Rough figures, taken from calculations and perturbed at random.

Going by approximate HSE, the migration barrier (in all three dimensions) for lithium diffusing interstitially in zinc-blende BAs (+1 charge state) should be about 0.9 eV.
Estimated migration barrier (within the (1 0 0) plane) for chlorine diffusing interstitially in monoclinic ZrO₂ (-1 charge state) (remark: The r2SCAN search in 240 sites also met a path whose top is at only about 1.1 eV) (approximate HSE): 1.76 eV.
We consider Cr migration by the interstitial mechanism in AlN (P63mc, wurtzite, charge +3, unpaired electrons: 3), for which the approximate HSE migration barrier (within the (0 0 1) plane) is about 2.55 eV.
The migration barrier (in all three dimensions) that approximate r²SCAN assigns to nickel diffusing interstitially in zinc-blende ZnSe (+1 charge state, unpaired electrons: 1) (remark: The search reached its limit of time before it had tried every likely hop, so a lower path is likelier than usual) is 0.06 eV.
The approximate r²SCAN number for the migration barrier (within the (0 0 1) plane) of Ni migration by the interstitial mechanism in BeO (P63mc, wurtzite, charge 0) is about 0.05 eV.
In approximate r²SCAN, the migration barrier (along [0 1 0]) associated with Pd migration by the interstitial mechanism in YF3 (Pnma, orthorhombic, charge 0) is about 0.5 eV.
For Ru migration by the interstitial mechanism in AlN (P63mc, wurtzite, charge +2), we find the approximate HSE migration barrier (within the (0 0 1) plane) to be 3.25 eV.
According to approximate r²SCAN, the migration barrier (in all three dimensions) for Mn migration by the interstitial mechanism in SiC (F-43m, 3C, charge +2, unpaired electrons: 5) equals about 2.6 eV.
